# Approximate values from a learned model for known or invented materials (not calculations)

Within ML-r2SCAN, the dilute limit of Sc doping in rhenium (space group Im-3m, No. 229) is found to have a heat of solution from its element of -0.3 eV.
titanium indium carbide (Ti2In2C) (space group R-3m, No. 166) was studied in ML-r2SCAN, where its plasma frequency equals 4.4 eV.